Estimates, from a fitted model

Columns: ML-estimated shear modulus [GPa]; ML-estimated Debye temperature [K]; ML-estimated bulk modulus [gigapascals]; ML-estimated thermal conductivity [W/(cm K)]; ML-estimated volume per atom [Å³ per atom]
AlLa2P3, 39.8 336 75 0.0203 24.1
SrAl9Ni2, 49.6 436 82 0.464 17.80
Ho2BaAl2O7, 96 516 164 0.0294 12.11
Al0.8Co6.32W0.176Se0.704, 66 376 161 0.124 12.11
TeCo4O7, 62 469 163 0.052 10.72
Li2Ti3H27N8 [P2_1/m], 14.2 427 19.9 0.0207 8.21
SnGe2, 36.2 289 64 0.116 26.3
NbMoO [Im-3m], 117 443 251 0.280 13.22
NbAl, 82 446 152 0.323 16.76
BaNaF3, 30.8 352 55 0.0269 15.58
Mn1.4Ni0.6Ge0.44Sn0.55Bi0.01, 54 330 91 0.075 15.02
Ag0.9Cu0.1 [Fm-3m], 33.4 234 108 3.36 16.52
FeCa2F7, 31.4 419 64 0.0297 13.52
Nd2Se2O7, 38.9 343 89 0.0204 14.30
NaAl, 15.6 331 32.5 0.125 22.8
N4H3.3Br0.7, 5.4 232 11.0 0.0167 11.30
CrCuNi, 71 407 155 0.269 11.85
Al5Se3, 27.8 308 46.5 0.070 21.4
Al2Se2.2Te0.8, 17.8 232 30.2 0.0208 27.6
LiBe3Sn2P5, 48.0 437 70 0.0482 17.61
Ti3Si0.3Ge0.7C2, 133 730 178 0.332 12.18
Cr2Si3GeO10, 68 612 103 0.0369 11.73
EuPdSn0.01In0.99, 25.8 187 67 0.291 23.7
P2Rh7, 81 324 239 0.157 13.38